Estimated by a model fitted to DFT

| Crystal | Space group | System | Functional | Remark | Result |
|---|---|---|---|---|---|
| theta-Al2O3 | C2/m | lanthanum on the aluminum site paired with an extra, interstitial fluorine atom | ML-predicted HSE06 | - | neutral complex dissociation energy 0.81 eV |
| wurtzite AlN | - | 1NN complex of the Re-on-Al substitution with an interstitial C atom | ML-estimated HSE06 | - | pair binding energy for a Fermi level at the conduction band's bottom 0.72 eV |
| 4H-SiC | - | As on Si's site next to S on C's site | ML-predicted HSE06 | - | pair binding energy for a Fermi level at the valence band's top -1.49 eV |
| α-quartz SiO2 | P3221 | Br on O's site next to S on O's site | surrogate HSE06 | - | binding energy (positive if they attract) (Fermi level at the valence band's top) -0.39 eV |
| diamond cubic Si | Fd-3m | first-neighbour pair formed by Ag at a site normally held by Si and substitutional Ag on the Si site | ML-estimated HSE06 | shallow levels aren't counted | +1/0 ionization level above the VBM 0.08 eV |
| beta-Si3N4 | P63/m | Ge_Si-La_Si pair | ML-HSE06 | shallow levels aren't counted | transition level above valence band (-1/-4) 5.56 eV |
| wurtzite GaN | - | nearest-neighbour pair of Y substituting for Ga and Be substituting for Ga | estimated HSE06 | - | complex binding energy with E_F at mid-gap 0.2 eV |
| monoclinic Ga2O3 | - | complex of a single O interstitial and substitutional N on the O site at nearest-neighbour separation | surrogate HSE06 | shallow levels aren't counted | -1/-3 level relative to the VBM 3.88 eV |
| cuprite Cu2O | - | single C atom replacing O paired with Ni on the Cu sublattice at nearest-neighbour distance | ML-HSE06 | - | neutral binding energy 0.93 eV |
| monoclinic hafnium oxide | - | Cu interstitial defect next to a vanadium interstitial defect | ML-estimated HSE06 | - | E_bind (EF at midgap, positive if bound) -0.08 eV |
| cubic Y2O3 | Ia-3 | Ga occupying one O site as a nearest neighbour of an empty O lattice site | surrogate HSE06 | shallow levels aren't counted | transition level above valence band (+2/+1) 2.76 eV |
| wurtzite BeO | P63mc | Ge at a site normally held by Be next to a single Ti atom replacing Be | ML-estimated HSE06 | - | binding energy (positive if they attract) (Ge_Be(+2) + Ti_Be(+2) → Ge_Be–Ti_Be(+4)) -2.8 eV |
| quartz-type GeO2 | - | F atom occupying an O site next to Ni substituting for Ge | ML-predicted HSE06 | shallow levels aren't counted | E(0/-1) − E_VBM 2.2 eV |
| HfZrO4 | Pc | S at an O site paired with a V_Hf vacancy, an ordered alloy | estimated HSE06 | shallow levels aren't counted | (-2/-4) level measured from the valence band maximum 3.28 eV |
| MgO | Fm-3m | H_i defect immediately neighbouring Zr occupying one Mg site | ML-predicted HSE06 | shallow levels aren't counted | thermodynamic 0/-1 level above the valence band 6.26 eV |
| A-type La2O3 | - | carbon atom occupying an oxygen site next to yttrium substituting for lanthanum | ML-estimated HSE06 | - | binding energy associated with C_O(-2) + Y_La(0) → C_O–Y_La(-2) 0.14 eV |
| bixbyite In2O3 | Ia-3 | nearest-neighbor pair of Ga in place of one In atom and Be at an In site | estimated HSE06 | - | binding energy (attraction positive) for Be_In(0) + Ga_In(0) → Be_In–Ga_In(0) 0.12 eV |
| SiGe, ordered as zinc blende (the real alloy is random) | - | interstitial Fe next to interstitial Li | ML-HSE06 | shallow levels aren't counted | transition level for +2/+1 relative to the VBM 0.18 eV |
| tetragonal ZrO2 | - | interstitial Ru in the +4 charge state | ML-HSE06 | - | migration energy 2.52 eV |
| ZnTe | - | +1 state of H atom at an interstitial site, zinc-blende | surrogate r2SCAN | - | migration enthalpy 0.47 eV |
| rutile TiO2 | - | potassium interstitial beside substitutional beryllium on the titanium sublattice | estimated HSE06 | - | binding energy (positive if they attract) (Be_Ti(-2) + K_i(+1) → Be_Ti–K_i(-1)) 0.56 eV |
| hafnon, HfSiO4 | - | complex of substitutional Ta on the Hf site and a single Al atom replacing Hf at nearest-neighbour separation | surrogate HSE06 | shallow levels aren't counted | -2/-4 ionization level above the VBM 6.84 eV |
| c-BN | - | F on N's site next to F on N's site | ML-predicted HSE06 | shallow levels aren't counted | ε(0/-2) above the valence band maximum 5.45 eV |
| zinc-blende BAs | - | interstitial Zr atoms, q = 0 | estimated HSE06 | - | kinetic barrier to long-range diffusion 2.04 eV |
| ZB GaAs | - | In_Ga-Cr_i pair | ML-estimated HSE06 | shallow levels aren't counted | E(+1/0) − E_VBM 1.01 eV |
| InP | - | Cl_P bound to a nearest-neighbour P vacancy carrying total charge +1, zinc-blende | ML-r2SCAN | - | diffusion barrier 2.16 eV |
| zinc-blende AlAs | - | one F atom in an interstitial position with substitutional Mn on the Al site as its nearest neighbour | ML-HSE06 | shallow levels aren't counted | transition level above valence band (0/-1) 0.61 eV |
| C | Fd-3m | Be in place of one C atom paired with a Cr interstitial | ML-HSE06 | - | binding energy (positive if they attract) (Be_C(-1) + Cr_i(+1) → Be_C–Cr_i(0)) 4.95 eV |
| orthorhombic Si2N2O | - | Ca_Si-Te_O complex | estimated HSE06 | shallow levels aren't counted | +1/0 level relative to the VBM 1.7 eV |
| InGaZnO4 | P2/m | K on Ga's site next to Zn on Ga's site, an ordered alloy | estimated HSE06 | - | binding energy when E_F lies at the conduction band's bottom -0.77 eV |